Surrogate-model predictions

silicon, monovacancy neighboring Cu at an interstitial site by estimated hybrid DFT (HSE06) → E_b for n-type limit, E_F = E_c (energy cost of separating the pair) 1.92 eV
HfO2 (Pca21), As on Hf's site next to interstitial H by ML-estimated hybrid DFT (HSE06) → E_b for Fermi level at the host's own trapped hole's level (energy cost of separating the pair) 0.31 eV
4H-silicon carbide (P63mc), Ge-on-Si substitution neighboring Co at an interstitial site by ML-predicted hybrid DFT (HSE06) (remark: shallow levels aren't counted) → (1+/0) donor level above the valence band 2.47 eV
theta-alumina, Zn-on-Al substitution neighboring interstitial O by estimated hybrid DFT (HSE06) → E_b for neutral defects (energy cost of separating the pair) 0.91 eV
ordered Hf0.5Zr0.5O2 (Pc), B-on-Hf substitution neighboring a Sb-on-Zr substitution, ordered arrangement of the alloy atoms by surrogate hybrid DFT (HSE06) (remark: shallow levels aren't counted) → (0/2−) transition level above the valence band 3.98 eV